Surrogate-model predictions

According to estimated r2SCAN+rVV10, Pt(111) on YPO4(100) (zircon structure) (remark: this method failed a lab check: a work of adhesion's change between two substrates) has a W$_{sep}$ of 0.8 J/m2.